Estimates from a network trained on simulations (not simulated directly):

compound, functional, valence offset (film less substrate) [eV]
Pm-3m K3OI(110) on Pna21 ZnSiN2(010), ML-r2SCAN+rVV10 with HSE06 band edges, 3.12
TiO₂(112) (I4₁/amd)/tetragonal Cu₂ZnGeSe₄(001) heterointerface, ML-r2SCAN+rVV10 with HSE06 band edges, -3.14
cubic LaAlO₃(110)/tetragonal ZnSiAs₂(110) heterointerface, ML-r2SCAN+rVV10 with HSE06 band edges, -3.85
tetragonal AuI(001)/tetragonal CuInSe₂(101) heterointerface, ML-r2SCAN+rVV10 with HSE06 band edges, 0.29